Values estimated by a neural network for real and hypothetical materials (not simulated directly).

Q: What does ML-DFT-r2SCAN give for the tetragonal KAu4Sn2(110) surface (I-4c2, No. 120)?
A: The work function φ is 3.41 eV.